the GaAs/Hg₀.₁₂₅Zn₀.₅Cd₀.₃₇₅S heterojunction on GaAs(001) was studied in ML-HSE06 + SOC (remark: this method failed a lab check), where its valence band offset E_v(first layer) − E_v(second layer) equals 1.31 eV.